1. YbV(AsO$_{4}$)$_{2}$ [C2/m]: ML-r2SCAN+U volume 12.7 Å³/atom
2. HfHoAg [P4/nmm], neutral hafnium monovacancy ($\mathrm{V_{Hf}}$), Hf-rich conditions: ML-r²SCAN unrelaxed formation energy 2.71 eV